A fitted model's guesses for materials that may not exist:

ML-r²SCAN shifted to the HSE06 gap run on CaGa2SeO6 (C2/c) finished: estimated onset above band gap = 0.055 eV
ML-r2SCAN run on orthorhombic Cr2GaSi (Cmcm) finished: magnetisation = 0.004 T
ML-HSE06 run on triclinic Ge2Te3 (P1) finished: reflectance below the gap = 0.242
ML-r2SCAN run on tetragonal CrLa2Rh (I-4m2) finished: sunlight absorbed by an opaque piece = 42.7 %
ML-r²SCAN+rVV10 run on cubic K9Mn2Se7 (P2_13) finished: distance to the next valence band of its spin = 0.000 eV
ML-r2SCAN run on orthorhombic V2ZnN (Cmcm) finished: colour CIELAB (L*) = 79.2
ML-r²SCAN shifted to the HSE06 gap run on monoclinic K9Sr10Al3Sn4P18 (Pm) finished: estimated onset above band gap = 0.276 eV
ML-r²SCAN+rVV10 run on (111) monoclinic PrY3S6 surface (P2_1/m) (remark: 4f levels left out) finished: estimated gap at face = 0.88 eV